Approximate values: calculated results with some random noise added.

The table lists the approximate HSE transition level above valence band (0/-1) for a Sr_Hf-Al_Hf pair in polar orthorhombic HfO2 (No. 29) (remark: the host may rearrange around Al_Hf–Sr_Hf(0); the host may rearrange around Al_Hf–Sr_Hf(-1)) as about 0.7 eV.
Based on approximate HSE, the binding energy (positive if they attract) (between neutral defects) for a V_Si-V_O pair in zircon-type HfSiO4 (remark: v_O–v_Si can rearrange into a lower defect; v_Si(0) can rearrange into a lower defect; v_Si can rearrange into a lower defect) is estimated at 6.0 eV.
For Tl in Co at 700 K, the free energy of segregation to grain boundaries at the approximate r²SCAN level of theory is about -1.1 eV.
With exchange and correlation described by approximate r²SCAN, the partition energy (inside Si0.75Ge0.25 less inside Si) for Te in place of Ge or Si at the interface of Si0.75Ge0.25 on Si(001) (1.69×10¹⁴ per cm²) (remark: the alloy is an ordered stand-in) is about 0.02 eV.
For C on O's site next to interstitial H in monoclinic ZrO2 (P21/c), the metastable transition level below conduction band (-2/-3) expected from approximate HSE is about 1.76 eV.
Approximate r²SCAN (Ansatz, unrelaxed) | Al substituting for Si in plane 2 (site 3, 4 Si neighbors) at the a-Ni0.50Si0.50/Si interface, sample 4 | shift of the electron barrier | about 0.2 eV
The approximate r²SCAN (VASP, relaxed, force limit: 0.01, spin orbit: False) prediction for the shift of the electron barrier of the Sb-doped a-Ti0.50(Si,Ge)0.50-on-Si0.5Ge0.5 contact (sample 15, dopant on Ge site 4 in layer 2, 4 neighboring Ge) is -0.57 eV.
Result for argon diffusing interstitially in zircon-type ZrSiO4 (No. 141, charge state 0) (remark: In r2SCAN a form with the displaced host atom further from the guest, or the host further rearranged, lies up to 0.2 eV below the lowest compact form), approximate r²SCAN level, migration barrier (along [0 0 1]): 0.1 eV.
Note on B_Ga or B_In at the In0.5Ga0.5P/GaAs(001) interface (areal density 1.56 × 10¹⁴ cm⁻²): shift of the band offsets (In0.5Ga0.5P less GaAs) with approximate HSE is 0.0 eV.
For the migration barrier (along [1 0 0]) of diffusion of arsenic-site nitrogen via arsenic vacancies in ordered zinc-blende InGaAs2 (No. 115, charge state +1), approximate r²SCAN yields about 2.35 eV.
In this work, the binding energy (positive if they attract) (between neutral defects) for a Hf_Zr-Al_Zr pair in m-ZrO2 at the approximate HSE level is 0.14 eV.
Next is C migration by the interstitial mechanism in TiSi2 (Fddd, C54), where approximate r²SCAN puts the upper bound on the migration barrier (in all three dimensions) at about 0.92 eV.
For a system consisting of the In0.3125Ga0.6875As0.75P0.25/InGaP (62.5% In) heterojunction, pseudomorphic on GaAs(001), the approximate HSE06 with spin–orbit coupling hole barrier from the first layer into the second is about 0.43 eV.
Within approximate HSE, the binding energy (positive if they attract) (between neutral defects) for a Si_Hf-Al_Si pair in HfSiO4 (No. 141) (remark: Al_Si–Si_Hf can rearrange into a lower defect) comes to 0.77 eV.
